Machine-learning estimates, not calculations

* cubic Mo3Ge(100)/C15 LuIr2(100) interface: ML-predicted r2SCAN+rVV10 work of separation W_sep 4.5 J/m^2
* C15 YNi2(110)/hexagonal AlN(10-10) interface: ML-predicted r2SCAN+rVV10 (remark: this method failed a lab check: work of separation) work of separation W_sep 2.6 J/m^2